Surrogate-model predictions

Crystal & Space group & Case & Functional & Result \\
\hline
zinc-blende InP & F-43m & cadmium substituting for indium next to a lithium atom at an interstitial site & ML-predicted HSE06 & binding energy (positive if they attract) (Fermi level at mid-gap) 0.43 eV \\
diamond cubic Si & Fd-3m & Pt on Si's site next to interstitial Ni & ML-estimated HSE06 & binding energy (Fermi level at mid-gap) 0.53 eV \\
germanium & - & C on the Ge site paired with W replacing a Ge atom & ML-predicted HSE06 & binding energy (positive if they attract) (Fermi level at the conduction band's bottom) 0.46 eV \\
2H-tungsten disulphide & - & Mo on the W site paired with interstitial vanadium & estimated HSE06 & complex binding energy (energy cost of separating the pair) for (Mo_{W}-vanadiumᵢ)× from Mo_{W}× + vanadiumᵢ× 0.09 eV \\
bixbyite In2O3 & - & single In interstitial adjacent to O at an interstitial site & estimated HSE06 & binding energy (positive if they attract) (In_i(+3) + O_i(-2) → In_i–O_i(+1)) 3.29 eV \\
h-BN & P63/mmc & C on B's site next to In on B's site & ML-estimated HSE06 & fixed-charge binding energy for C_B(+1) + In_B(0) → C_B–In_B(+1) 0.67 eV \\
θ-Al2O3 & - & Si on the Al sublattice in the first coordination shell of As substituting for Al & ML-estimated HSE06 & binding energy (positive if they attract) (between neutral defects) 1.13 eV \\
3C-SiC & - & H on C's site next to S on C's site & ML-predicted HSE06 & binding energy (positive if they attract) (H_C(-1) + S_C(+2) → H_C–S_C(+1)) 1.52 eV \\
litharge-type SnO & - & W at a site normally held by Sn directly beside the In_Sn substitutional defect & estimated HSE06 & Fermi-level-dependent binding energy at the conduction band's bottom 0.28 eV \\
zinc-blende SiGe & - & complex of carbon on the silicon site and a copper atom at an interstitial site, an ordered alloy & ML-estimated HSE06 & pair binding energy (C_Si(0) + Cu_i(+1) → C_Si–Cu_i(+1)) 0.21 eV \\
molybdenite (MoS2) & P63/mmc & nearest-neighbour pair of Li at an interstitial site and one Cu atom in an interstitial position & surrogate HSE06 & binding energy (attraction positive) for Cu_i(-1) + Li_i(+1) → Cu_i–Li_i(0) 0.68 eV \\
wurtzite GaN & P63mc & first-neighbour pair formed by Se occupying one N site and Mg on the Ga sublattice & estimated HSE06 & binding energy in the neutral charge state 3.69 eV \\
Hf0.5Zr0.5O2 in hafnia's polar orthorhombic form, with Hf and Zr in alternate (001) planes & - & vacancy left by a missing Hf atom as a nearest neighbour of the Co_i defect & estimated HSE06 & E_B (neutral) 7.36 eV \\
wurtzite ZnO & P63mc & complex of the Fe_Zn substitutional defect and an extra Li atom between lattice sites at nearest-neighbour separation & ML-predicted HSE06 & reaction energy gain for Fe_Zn(+1) + Li_i(+1) → Fe_Zn–Li_i(+2) -0.53 eV \\
crystalline InGaZnO4, with Ga and Zn ordered in rows & - & Sr_In-Y_Ga pair & ML-predicted HSE06 & energy lowering upon pairing, Sr_In(0) + Y_Ga(0) → Sr_In–Y_Ga(0) 0.07 eV \\
monoclinic ZrO2 & - & single Si atom replacing Zr and Ba on the Zr sublattice on neighbouring sites & surrogate HSE06 & binding energy associated with Ba_Zr(-2) + Si_Zr(0) → Ba_Zr–Si_Zr(-2) 1.19 eV \\
α-quartz SiO2 & - & sodium atom at an interstitial site beside a potassium atom at an interstitial site & surrogate HSE06 & fixed-charge binding energy for K_i(-1) + Na_i(+1) → K_i–Na_i(0) 1.94 eV \\
rutile TiO2 & - & Ga_Ti-P_O pair & ML-HSE06 & binding energy for all-neutral constituents 2.45 eV \\
orthorhombic Si2N2O & - & Cd in place of one Si atom next to interstitial K & ML-estimated HSE06 & stabilization energy of the pair in Cd_Si(-2) + K_i(+1) → Cd_Si–K_i(-1) 1.98 eV \\
rutile GeO2 & - & Sr on the Ge sublattice paired with the Te-on-O substitution at nearest-neighbour distance & estimated HSE06 & binding energy of the pair in charge state +2 3.62 eV \\
zinc-blende AlAs & - & complex of an extra, interstitial hydrogen atom and a potassium atom at an interstitial site & estimated HSE06 & fixed-charge binding energy (q = +2) -0.17 eV \\
rock-salt MgO & - & Lu replacing a Mg atom paired with a C atom at an interstitial site & ML-estimated HSE06 & binding energy (attraction positive) for Lu_Mg(+1) + C_i(-1) → Lu_Mg–C_i(0) 1.02 eV \\
2H-AlN & - & first-neighbour pair formed by the P-on-N substitution and a single Zr atom replacing Al & ML-predicted HSE06 & binding energy (positive if they attract) (P_N(0) + Zr_Al(-1) → P_N–Zr_Al(-1)) 0.49 eV \\
zinc-blende GaAs & - & Cd on Ga's site next to Cu on Ga's site & ML-HSE06 & charge-conserving binding energy for Cd_Ga(-1) + Cu_Ga(0) → Cd_Ga–Cu_Ga(-1) 0.07 eV \\